Compound; Space group; Method; Remark; Result
TiAl(110) grown on CrN(100); -; ML-r²SCAN+rVV10; this method failed a lab check; interface separation energy 2.9 J/m^2
InxGa1−xP (x = 0.9375)/InxGa1−xP (x = 0.3125) heterostructure on a (001) GaAs0.8125Sb0.1875 substrate; -; ML-HSE06+SOC; this method failed a lab check; ΔEc (In0.3125Ga0.6875P relative to In0.9375Ga0.0625P) 0.3 eV
La2CoCuPd; P2_1/m; ML-r2SCAN meta-GGA; -; shear modulus 16 GPa
a-SiO2/(Ti,Po)Ox/a-HfO2 (Ti:Po = 75:25 in the interlayer); -; ML-r2SCAN meta-GGA; "a learned potential made the glass; this method failed a lab check; the HfO2 is largely crystalline"; threshold voltage shift -0.57 V